CuTeIn2 (#11) | ML-r2SCAN | elastic constant (C11) 69 GPa
Li3Ga2GeSi (#44) | ML-r2SCAN | elastic constant (C11) 112 GPa
Na3PuW6S8 (#8) | ML-r2SCAN | elastic constant (C11) 96 GPa
LaCo2SbAs (Cmcm) | ML-r2SCAN | elastic constant (C11) 172 GPa